Surrogate-model predictions

orthorhombic ZrPtGe(001)/α-Al(110) by ML-r²SCAN+rVV10 -> interfacial work of separation 3.31 J/m^2
trigonal PtS₂(0001)/orthorhombic V₂MoO₈(010) by ML-r²SCAN+rVV10 -> interfacial work of separation 0.28 J/m^2
Cmcm TiSi2(021) on Pm-3m TmMg(110) by ML-r²SCAN+rVV10 -> interfacial work of separation 2.83 J/m^2
P63/mmc ScTe(10-10) on Pnnm InS(010) by ML-r²SCAN+rVV10 (remark: this method failed a lab check: work of separation) -> interfacial work of separation 0.96 J/m^2
tetragonal TiAl(110)/orthorhombic Cs₂S₃(110) by ML-r²SCAN+rVV10 (remark: this method failed a lab check: work of separation) -> interfacial work of separation 0.93 J/m^2
Ce(111) deposited on LiCl(001) (rock salt structure) by ML-r²SCAN+rVV10 (remark: this method failed a lab check: a work of adhesion's change between two substrates) -> interfacial work of separation 0.49 J/m^2
Pm-3n Mo3Ge(100) on Im-3m Li(100) by ML-r²SCAN+rVV10 -> interfacial work of separation 2.22 J/m^2
Ta(110) on NbC(001) (rock salt structure) by ML-r²SCAN+rVV10 (remark: this method has passed no lab check, and failed one on pairs that react) -> interfacial work of separation 3.94 J/m^2
tetragonal SrGa₄(103)/bcc Li(110) by ML-r²SCAN+rVV10 -> interfacial work of separation 1.43 J/m^2
Fddd TiGe2(001) on Pnma SrCaSn(001) by ML-r²SCAN+rVV10 (remark: this method failed a lab check: work of separation) -> interfacial work of separation 1.5 J/m^2
tetragonal MgH₂(110)/tetragonal LaOF(001) by ML-r²SCAN+rVV10 -> interfacial work of separation 1.21 J/m^2
I41/amd Mo2N(001) on Pa-3 ZnSe2(100) by ML-r²SCAN+rVV10 (remark: this method failed a lab check: work of separation) -> interfacial work of separation 2.86 J/m^2